Output of a DFT surrogate for real and hypothetical materials (not simulated directly):

L21 InNi2Mn, In–Mn antisite pair, charge: 0 | ML-DFT-r2SCAN | site-exchange energy for two neighboring atoms: 0.5 eV
Ni5CaSi2 (Immm, orthorhombic), Ni–Si antisite pair, charge: 0 | ML-DFT-r2SCAN | site-exchange energy for two neighboring atoms: 1.5 eV
Ta2CoS6 (P2_1/c, monoclinic), Ta–Co antisite pair, charge: 0 | ML-DFT-r2SCAN | site-exchange energy for two neighboring atoms: 1.6 eV
AlS (R-3m), Al and S on each other's sites, charge: 0 | ML-r2SCAN+rVV10 | site-exchange energy for two neighboring atoms: 5.4 eV
Hf5Te4 (I4/m, tetragonal), Hf–Te antisite pair, charge: 0 | ML-DFT-r2SCAN | site-exchange energy for two neighboring atoms: 3.8 eV
Ni4Cu2GaV (Fm-3m, cubic), Cu–V antisite pair, charge: 0 | ML-DFT-r2SCAN | site-exchange energy for two neighboring atoms: 0.0 eV
In6Cd3Cr5RbS20 (Fd-3m, cubic), Cd–S antisite pair, charge: 0 | ML-DFT-r2SCAN | site-exchange energy for two neighboring atoms: 3.5 eV
Ru6V5Ti (Immm, orthorhombic), Ru–Ti antisite pair, charge: 0 | ML-DFT-r2SCAN | site-exchange energy for two neighboring atoms: 0.3 eV